Estimates only: a machine-learned model predicted what each named method would give, and no value below is a calculation or measurement. Some random noise has been added.

The table lists the surrogate r2SCAN relaxed work of adhesion for C-ended tungsten carbide-type WC(0001) coated with Cr(110), with 4.1e14 O atoms per square centimetre at the boundary (remark: not checked against measurements) as about 5.8 J/m².
Next is La2SiO5(-101) (X1 oxyorthosilicate structure) coated with Ag(111), with 6.9e14 C atoms per square centimetre at the boundary (remark: not checked against measurements), where surrogate r2SCAN puts the relaxed work of separation (cost per unit area of detaching the film, with the impurity on the more favourable face) at about 0.0 J/m².
For reference, the surrogate HSE06 pair binding energy (neutral charge states, negative if unbound) for N at an interstitial site directly beside the La_Ga substitutional defect in crystalline InGaZnO4, with Ga and Zn ordered in rows is 0.7 eV.
Turning to the first-neighbour pair formed by the S_Ge substitutional defect and a substitutional F atom in Ge, the surrogate HSE06 binding energy (cost of moving the two defects far apart, all species neutral) amounts to about 2.03 eV.
Surrogate r2SCAN+rVV10 predicts the work of separation for a layer of In(101) on a substrate of SiC(11-20) (4H structure) with Zr at 0.17 monolayer coverage sandwiched between them (remark: this method failed its lab check) to be 1.9 J/m2.
Checked the surrogate r2SCAN energy of segregation (dopant at the optimal interface site minus dopant in the semiconductor) for Mo at an interstitial site at the interface of Si(110) with an overlayer of HfGe2 (C49) (remark: an idealized interface) and got -2.11 eV.
The short answer is that the surrogate HSE06 binding energy (separated minus paired, all defects neutral) for the nearest-neighbour configuration of a single vanadium interstitial and an extra Au atom between lattice sites in polar orthorhombic HfO2 is 2.5 eV.
With surrogate HSE06, the interstitial-to-cluster binding energy for one Ta atom in an interstitial position attached to the dopant-decorated vacancy AsV in Ge (Fd-3m) (remark: all defects neutral) is 2.96 eV.
The surrogate HSE06 functional places the neutral-pair binding energy (positive when the pair is more stable than its separate neutral parts) for the Zn_i defect next to the F_i defect in rhombohedral LaAlO3 at 4.25 eV.
Estimated interfacial segregation energy for PdSi on Si(110) with N on a host lattice site at the interface (remark: an idealized interface) (surrogate r2SCAN): about -1.81 eV.
